# Predictions of a model fitted to DFT for real and hypothetical materials (not simulated directly)

ML-r²SCAN+rVV10 run on Ag(111)/ReB₂(101̄0) (remark: this method failed a lab check) finished: work of separation = 2.7 J/m²
ML-r²SCAN+rVV10 and HSE06 run on Cs₂PdS₂ (P1, triclinic) finished: static permittivity = 9